At the ML-r²SCAN+rVV10 level, SnPt₃Te₄ [I422, no. 97] shows a least unscreened plasma energy over polarisations of 2.41 eV. At the ML-r²SCAN level, Co₂InMnS₄ [I4/mmm, no. 139] shows a least unscreened plasma energy over polarisations of 1.27 eV. According to ML-r²SCAN, Ba3Mg2Cd3 [P63/mcm] has a least unscreened plasma energy over polarisations of 2.03 eV. At the ML-r²SCAN level, Al₈Pd₂Co [C2/m, no. 12] shows a least unscreened plasma energy over polarisations of 3.89 eV. At the ML-r²SCAN level, ZnAu₆Sr₂ [P4₂/mnm, no. 136] shows a least unscreened plasma energy over polarisations of 3.84 eV. At the ML-r²SCAN level, Zn₃Au₂Zr [P6/mmm, no. 191] shows a least unscreened plasma energy over polarisations of 3.74 eV. At the ML-r²SCAN level, AuHf₃C [Cmcm, no. 63] shows a least unscreened plasma energy over polarisations of 2.29 eV. At the ML-r²SCAN level, RhNi₂Gd₃ [P4/mmm, no. 123] shows a least unscreened plasma energy over polarisations of 4.32 eV. According to ML-r²SCAN+rVV10, ZrLaSe₃ [Cmcm, no. 63] has a least unscreened plasma energy over polarisations of 1.09 eV. At the ML-r²SCAN level, YHfAl [I4/mmm] shows a least unscreened plasma energy over polarisations of 2.25 eV. At the ML-r²SCAN level, SrCuY2Ge [I4mm] shows a least unscreened plasma energy over polarisations of 1.41 eV. At the ML-r²SCAN level, Rh₅AuAg [P4/mmm, no. 123] shows a least unscreened plasma energy over polarisations of 5.10 eV. At the ML-r²SCAN level, NiRhAu₄ [C2/m, no. 12] shows a least unscreened plasma energy over polarisations of 4.23 eV. At the ML-r²SCAN level, InRhScGe₄ [P4/mmm, no. 123] shows a least unscreened plasma energy over polarisations of 3.47 eV. At the ML-r²SCAN level, PtTi₂ [P4/mmm, no. 123] shows a least unscreened plasma energy over polarisations of 3.54 eV. At the ML-r²SCAN level, MnAgTe₂ [R3̄m, no. 166] shows a least unscreened plasma energy over polarisations of 3.58 eV.